1. Ru$_{2}$NaO$_{4}$ (Pnma): ML-r2SCAN maximum on-site magnetic moment 0.73 Bohr magnetons
2. junction between InGaAs (In fraction 0.25) and In$_{0.375}$Al$_{0.1875}$Ga$_{0.4375}$As, (001) orientation, at the in-plane lattice constant of AlAs: ML-HSE06 with spin–orbit coupling estimated band gap of In$_{0.375}$Al$_{0.1875}$Ga$_{0.4375}$As 1.14 eV
3. amorphous C53H33P14 at 2.007 g/cm³: ML-r2SCAN+rVV10 (remark: a learned potential made the glass; the potential biases the coordination) average coordination number Z 3.4
4. Ni$_{2}$SnHf$_{3}$Te$_{2}$ (P3m1): ML-r2SCAN (remark: probably metallic, and in good metals electrons carry most of the heat) κ$_{ph}$,min 0.634 W/(m K)
5. W$_{2}$Y$_{2}$O$_{7}$ (I4$_{1}$/a): ML-r2SCAN+U electron effective mass along c 1.86 m_0
6. HoN (Fm-3m): ML-r2SCAN (remark: 4f moments left out) net magnetic moment μ 0.000 μB/atom
7. PdIr$_{2}$Y$_{3}$ (P4/mmm): ML-r2SCAN real permittivity ε′ at 633 nm -6.9
8. Ga$_{4}$AgMnSc$_{2}$ (Amm2): ML-r2SCAN elastic constant C$_{13}$ 53 GPa
9. Ga$_{2}$Cu$_{2}$Y (I4/mmm): ML-r2SCAN B 102 GPa
10. VBi$_{2}$Te$_{5}$ (P4/mmm): ML-r2SCAN+rVV10 ρλ figure of merit along the worst transport axis 84 ×10⁻¹⁶ Ω m²
11. Mo$_{2}$SiSe$_{4}$O$_{2}$ (P-3m1): ML-HSE06+D3 average volume per atom 17.5 Å^3/atom
12. LaNaP$_{2}$O$_{7}$ (Pnma): ML-r2SCAN with spin–orbit coupling conduction-band spin splitting 0.0 meV
13. fcc Cu (111) on a trigonal SrMg$_{2}$N$_{2}$ (0001) substrate, fit 2: ML-r2SCAN+rVV10 minimum interfacial distance 2.17 Å
14. ZnHf$_{2}$ScC (P4/mmm): ML-r2SCAN square root of the mean-square Fermi velocity 4.65 ×10⁵ m/s
15. HfCs$_{3}$F$_{7}$ (P1): ML-r2SCAN+rVV10 and r2SCAN highest thickness coupling coefficient k_t² 0.96 %
16. LiNa$_{2}$K$_{3}$P$_{6}$O$_{18}$ (P-1): ML-r2SCAN estimated E$_{g}$ (direct) 6.08 eV